Surrogate-model predictions for known or invented materials.

film of V(110) on scheelite-type SrMoO$_4$(001) by ML-r²SCAN+rVV10 with HSE06 band edges -> E$_c$ − E$_F$ at the interface 0.68 eV
film of In(101) on rock salt-type NaF(110) by ML-r²SCAN+rVV10 with HSE06 band edges -> E$_c$ − E$_F$ at the interface 2.86 eV
film of Pb(111) on matlockite-type LaOCl(001) by ML-r²SCAN+rVV10 with HSE06 band edges -> E$_c$ − E$_F$ at the interface 1.47 eV
Ta(110) on HfGeO4(001) (scheelite structure) by ML-r²SCAN+rVV10 with HSE06 band edges -> E$_c$ − E$_F$ at the interface 1.85 eV
film of AgMg(110) on ZrO$_2$(210) (polar orthorhombic hafnia type) by ML-r²SCAN+rVV10 with HSE06 band edges -> E$_c$ − E$_F$ at the interface 1.24 eV
Al(111) on ZnO(11−20) (wurtzite structure) by ML-r²SCAN+rVV10 with HSE06 band edges -> E$_c$ − E$_F$ at the interface -0.31 eV
Cr(110) on LaScO3(100) (orthorhombic perovskite structure) by ML-r²SCAN+rVV10 with HSE06 band edges -> E$_c$ − E$_F$ at the interface 1.45 eV
film of V(110) on scheelite-type BaWO$_4$(001) by ML-r²SCAN+rVV10 with HSE06 band edges -> E$_c$ − E$_F$ at the interface 1.39 eV